Within ML-r2SCAN+rVV10 with HSE06 band edges, the ZrC(100)/1L-GaTe contact (remark: this method failed a lab check) is found to have a φBn of 0.49 eV.
BaCd2InSn (space group P4/nmm) was studied in ML-r2SCAN, where its enthalpy of formation equals -0.47 eV atom⁻¹.